Surrogate-model predictions

ML-predicted HSE06 predicts that Ta at a site normally held by Al in the first coordination shell of S on the N sublattice in wurtzite AlN (P63mc) (remark: shallow levels aren't counted) has a transition level below conduction band (+2/+1) of 2.19 eV.

estimated HSE06 gives the P_O substitutional defect next to the S-on-O substitution in InGaZnO4 (P2/m) (an ordered alloy) (remark: shallow levels aren't counted) a ε(0/-1) measured down from the conduction band edge of 0.66 eV.